{"compound": "Y₃AlTe₄Se₂", "space_group": "P4/m, No. 83", "method": "ML-r2SCAN+rVV10", "effective mass of a hole (m*h) [m0]": 0.54}
{"compound": "lead yttrium protactinium selenide (Pb₂YPaSe₆)", "space_group": "R3, No. 146", "method": "ML-r2SCAN+rVV10", "ΔEf [eV atom⁻¹]": -1.28}
{"compound": "ordered Sc₀.₅Ga₀.₅ZnNO", "space_group": "P2₁/m, No. 11", "method": "ML-r²SCAN", "remark": "without LO-TO splitting", "highest-frequency Γ mode without LO–TO splitting [cm-1]": 691}
{"compound": "amorphous B46Te28Al26 oxynitride with 17% N", "method": "ML-r²SCAN", "remark": "a learned potential made the glass", "static relative permittivity εr": 8.7}